Approximate values: calculated results with some random noise added.

The VBO (bottom layer − the top layer) that approximate r²SCAN+rVV10 with HSE06 band edges assigns to a MoSe2/GeSe van der Waals heterostructure (remark: this method failed a lab check: barrier for holes) is about 0.8 eV.
When Zn migration by the vacancy mechanism in GaP (F-43m, zinc-blende, on Ga's site, paired with a vacancy of Ga, charge -4) (remark: The guest and the vacancy have formal charges of one sign, so they may repel, and be kept together only by the definition) is treated with approximate r²SCAN, the migration barrier in all three dimensions is about 2.2 eV.
The approximate r²SCAN functional places the ΔE relative to the closest pair (lowest found, q = 0, d = 4.79 Å) for F on O's site next to Y on Zr's site in HfZrO4 (Pc, an ordered alloy) at about 0.1 eV.
The migration energy along [0 0 1] that approximate r²SCAN assigns to Zn diffusing interstitially in GeO2 (P42/mnm, tetragonal, rutile, 2+ charge state) is about 0.01 eV.
In the approximate HSE description of the vacancy–Ga complex (V_In–Ga_In) in bixbyite In2O3 (Ia-3, cubic), the charge-state transition level (0/-) referenced to the VBM is about 2.44 eV.
With approximate HSE, the charge-state transition level (2-/3-) referenced to the VBM for N on As's site next to a vacancy of Ga in zinc-blende GaAs (F-43m) is about 0.5 eV.
For the E_b (energy cost of separating the pair) for neutral defects of the vacancy–Ca complex (V_O–Ca_Y) in cubic Y2O3, approximate HSE yields 3.8 eV.
[approximate HSE] The charge-state transition level (-/2-) under the CBM for Zn on Ga's site next to Zn on Ga's site in zinc-blende GaAs (F-43m) is about 0.81 eV.
In the approximate HSE description of the B–B complex (B_Si–B_C) in 4H-SiC (P63mc, hexagonal), the E_b (energy cost of separating the pair) for neutral defects is about 1.6 eV.
For a missing O atom in ZrSiO4 (I41/amd, tetragonal), approximate PBE0 gives the metastable charge-state transition level (2+/+) referenced to the VBM as 3.7 eV.
When interstitial Na at the Ge/Si0.25Ge0.75(001) interface (1.59·10¹⁴ at./cm²) (remark: the alloy is an ordered stand-in) is treated with approximate r²SCAN, the partition energy ΔE (in Ge − in Si0.25Ge0.75) is 0.01 eV.
In the approximate r²SCAN description of Hf on Zr's site next to Sc on Zr's site in monoclinic ZrO2 (P21/c), the ΔE relative to the closest pair (lowest found, q = -1, d = 4.56 Å) is 0.08 eV.
For a system consisting of R-3m RbSmSe2(0001) on Fm-3m SrF2(111) (remark: 4f levels left out), the approximate r²SCAN+rVV10 with HSE06 band edges VBO (film − the substrate) is about 7.63 eV.
The short answer is that the approximate HSE E_b (energy cost of separating the pair) for neutral defects for the H–H complex (H_i–H_i) in AlN is 3.24 eV.
